# Properties predicted by machine learning (not first-principles results)

Ag2 Al1 Ba1 Se4 (space group I222) | ML-r²SCAN+rVV10 | optical absorption per unit volume of a small spherical particle in water between 400 and 700 nm 4.52 μm²/μm³
Sr3Ce4 (space group I4/mmm) | ML-r²SCAN | optical absorption per unit volume of a small spherical particle in water between 400 and 700 nm 24.9 μm²/μm³
Au3 Ge4 La4 Mg3 (space group Fm$\bar{3}$m) | ML-r²SCAN | optical absorption per unit volume of a small spherical particle in water between 400 and 700 nm 13.5 μm²/μm³
Sc2NbCr4Sn2Rh3 (space group Pm) | ML-r²SCAN | optical absorption per unit volume of a small spherical particle in water between 400 and 700 nm 10.9 μm²/μm³
Au3 Cu6 Mg2 Pt1 (space group P$\bar{3}$m1) | ML-r²SCAN | optical absorption per unit volume of a small spherical particle in water between 400 and 700 nm 23.5 μm²/μm³
Cu1 La2 Pt4 Sb3 (space group P$\bar{4}$m2) | ML-r²SCAN | optical absorption per unit volume of a small spherical particle in water between 400 and 700 nm 16.3 μm²/μm³
Ga6 Y1 Zr5 (space group C2/m) | ML-r²SCAN | optical absorption per unit volume of a small spherical particle in water between 400 and 700 nm 14.1 μm²/μm³
Ga2 La2 Sr3 (space group C2/m) | ML-r²SCAN | optical absorption per unit volume of a small spherical particle in water between 400 and 700 nm 28.5 μm²/μm³
B1 Ge1 Pd6 Ti2 (space group P$\bar{6}$m2) | ML-r²SCAN | optical absorption per unit volume of a small spherical particle in water between 400 and 700 nm 12.0 μm²/μm³
Cu2 Mg8 Pd1 (space group C2/m) | ML-r²SCAN | optical absorption per unit volume of a small spherical particle in water between 400 and 700 nm 12.7 μm²/μm³
La2 S1 Sb1 (space group R$\bar{3}$m) | ML-r²SCAN+rVV10 | optical absorption per unit volume of a small spherical particle in water between 400 and 700 nm 12.5 μm²/μm³
Sr2 Y1 Zn1 (space group Ama2) | ML-r²SCAN | optical absorption per unit volume of a small spherical particle in water between 400 and 700 nm 42.5 μm²/μm³
Co1 Fe4 Mn3 Ta4 W2 (space group P$\bar{3}$m1) | ML-r²SCAN | optical absorption per unit volume of a small spherical particle in water between 400 and 700 nm 9.7 μm²/μm³
Cu1 Hf1 Pd1 Sc1 (space group F$\bar{4}$3m) | ML-r²SCAN | optical absorption per unit volume of a small spherical particle in water between 400 and 700 nm 28.1 μm²/μm³
Bi2 Ge1 (space group Pnma) | ML-r²SCAN | optical absorption per unit volume of a small spherical particle in water between 400 and 700 nm 8.40 μm²/μm³
Al1 Gd1 La1 Mn13 Pt2 (space group I$\bar{4}$m2) | ML-r²SCAN | optical absorption per unit volume of a small spherical particle in water between 400 and 700 nm 14.7 μm²/μm³
Co1 Mn1 Ti1 Zn1 (space group Pmmm) | ML-r²SCAN | optical absorption per unit volume of a small spherical particle in water between 400 and 700 nm 11.8 μm²/μm³
Ag7 Al1 Mg2 Pb2 (space group I4/mmm) | ML-r²SCAN | optical absorption per unit volume of a small spherical particle in water between 400 and 700 nm 15.5 μm²/μm³
Ba8Ga15Bi2Rh17 (space group P21/c) | ML-r²SCAN | optical absorption per unit volume of a small spherical particle in water between 400 and 700 nm 19.7 μm²/μm³
Ga1 O5 Ta4 (space group C2/m) | ML-r²SCAN | optical absorption per unit volume of a small spherical particle in water between 400 and 700 nm 14.9 μm²/μm³
Cu1 P6 (space group P4/nbm) | ML-r²SCAN | optical absorption per unit volume of a small spherical particle in water between 400 and 700 nm 9.2 μm²/μm³
Ga8 Pd3 Tb3 (space group Imm2) | ML-r²SCAN | optical absorption per unit volume of a small spherical particle in water between 400 and 700 nm 12.9 μm²/μm³
YMg4Ir2 (space group P42/mnm) | ML-r²SCAN | optical absorption per unit volume of a small spherical particle in water between 400 and 700 nm 16.5 μm²/μm³
Pd1 Ra2 Y6 (space group C2/m) | ML-r²SCAN+rVV10 | optical absorption per unit volume of a small spherical particle in water between 400 and 700 nm 25.1 μm²/μm³